Predictions of a model fitted to DFT for known or invented materials (not first-principles results):

(012) monoclinic Ta₂VSi surface (P2₁/m)
functional: ML-RPBE
energy of adsorption of OH (GGA-RPBE): -1.7 eV